Crystal, Space group, System, Functional, Migration barrier [eV]
RaTi4O9 (radium titanium oxide), Pmmn, "diffusion of interstitial Ra, ion charge: 2, path: the easiest", ML-r2SCAN on a learned potential's paths, 3.15
RbGaSe2, I-42d, "Rb migration by the vacancy mechanism, charge: 1, path: the easiest", ML-HSE06 on a learned potential's paths, 0.42
C14H16N2O2, P21, "O migration by the vacancy mechanism, charge: -2, path: the easiest", ML-r2SCAN on a learned potential's paths, 1.24
NiBi2Se4 (nickel bismuth selenide), P42/mbc, "vacancy-mediated Ni self-diffusion, ion charge: 2, path: the easiest", ML-r2SCAN+U on a learned potential's paths, 1.25
U3NbC4 (uranium niobium carbide), Pm-3m, "vacancy-mediated U self-diffusion, path: the easiest", ML-r2SCAN on a learned potential's paths, 2.29
FeInO3 (iron indium oxide), R32, "diffusion of interstitial O, ion charge: -2, path: the easiest", ML-r2SCAN on a learned potential's paths, 1.16
Ba10Ca3Ta6Sn2O30, Pmmm, "vacancy-mediated Ba self-diffusion, ion charge: 2, path: the easiest", ML-HSE06 on a learned potential's paths, 2.15
ordered PdSe0.5S0.5, P42, "diffusion of interstitial S, path: the easiest", ML-r2SCAN+rVV10 on a learned potential's paths, 0.61
Tl3PS4, P-43n, "Tl migration by the interstitial mechanism, charge: 1, path: the easiest", ML-r2SCAN on a learned potential's paths, 0.17
Mg5TeSe3S, P21, "vacancy-mediated Mg self-diffusion, ion charge: 1, path: the easiest", ML-r2SCAN+rVV10 on a learned potential's paths, 0.68
HgF2, P42/mnm, "F migration by the vacancy mechanism, charge: -1, path: the easiest", ML-r2SCAN+U on a learned potential's paths, 0.25
Mg31Ti8SnN32 (magnesium titanium tin nitride), P1, "vacancy-mediated Sn self-diffusion, ion charge: 3, path: the easiest", ML-r2SCAN on a learned potential's paths, 2.26
Hf3Al4C6, R-3m, "Al migration by the vacancy mechanism, path: the easiest", ML-r2SCAN on a learned potential's paths, 1.44
TiGeSb, Fddd, "vacancy-mediated Ge self-diffusion, path: the easiest", ML-r2SCAN on a learned potential's paths, 0.57
Ac3PtO6, R-3, "Ac migration by the vacancy mechanism, charge: 2, path: the easiest", ML-HSE06 on a learned potential's paths, 1.89
Li4CuGaSe4 (lithium copper gallium selenide), P21/m, "vacancy-mediated Li self-diffusion, ion charge: 1, path: the easiest", ML-HSE06 on a learned potential's paths, 0.32